Tl2AgAuHfTe4 (space group Pccm) / ML-r²SCAN / incompressibility: 25.4 GPa